Surrogate-model predictions for materials that may not exist:

According to ML-HSE06 + SOC, the interface of AlAs0.5P0.3125Sb0.1875 with Ge0.96875Sn0.03125 (substrate: GaAs(110)) has a predicted bandgap of AlAs0.5P0.3125Sb0.1875 of 1.57 eV.
At the ML-HSE06 + SOC level, the interface of GaAs with InAs0.8125P0.1875 (substrate: InAs(001)) shows a predicted bandgap of GaAs of 0.283 eV.
According to ML-HSE06 + SOC, the interface of InSb with In0.3125Ga0.6875As0.6875P0.3125 (substrate: AlP(001)) has a predicted bandgap of InSb of 0.075 eV.
At the ML-HSE06 + SOC level, the interface of Si0.3125Ge0.6875 with Ge0.90625Sn0.09375 (substrate: Ge(110)) shows a predicted bandgap of Si0.3125Ge0.6875 of 0.88 eV.
At the ML-HSE06 + SOC level, Ge/In0.25Al0.75As0.375P0.625 on GaAs(110) shows a predicted bandgap of Ge of 0.71 eV.
At the ML-HSE06 + SOC level, the interface of In0.0625Ga0.9375As0.5625Sb0.4375 with InP (substrate: InP(001)) shows a predicted bandgap of In0.0625Ga0.9375As0.5625Sb0.4375 of 0.64 eV.
According to ML-HSE06 + SOC, the interface of Ge0.875Sn0.125 with AlAs0.8125Sb0.1875 (substrate: Si0.71875Ge0.28125(001)) has a predicted bandgap of Ge0.875Sn0.125 of 0.273 eV.
According to ML-HSE06 + SOC, the interface of Zn0.75Mg0.25S0.625Se0.375 with In0.125Al0.875As (substrate: GaSb(001)) has a predicted bandgap of Zn0.75Mg0.25S0.625Se0.375 of 1.51 eV.